Approximate values: calculated results with some random noise added.

The approximate HSE06+SOC number for the valence band offset of the first layer with respect to the second layer of the Hg0.625Zn0.0625Mg0.3125S–MgS0.25Se0.6875Te0.0625 heterointerface on CdS(001) is about 0.16 eV.
Based on approximate HSE06+SOC, the valence band offset of the first layer with respect to the second layer for the In0.4375Ga0.5625P–In0.3125Ga0.6875As0.625P0.375 heterointerface on GaAs(001) is estimated at -0.4 eV.
For the Ge–Al0.125Ga0.875As heterointerface on GaAs(110), the valence band offset of the first layer with respect to the second layer expected from approximate HSE06+SOC is 0.48 eV.
Density functional theory with approximate HSE06+SOC puts the valence band offset of the first layer with respect to the second layer for the Zn0.4375Cd0.5625Se–Hg0.5Zn0.5S0.5Se0.5 heterointerface on InP(001) at about -0.07 eV.
Next is AlN/Al0.375Ga0.625N on GaN(0001) (remark: this method failed a lab check: barrier for holes), where approximate HSE06+SOC puts the valence band offset of the first layer with respect to the second layer at about -0.32 eV.
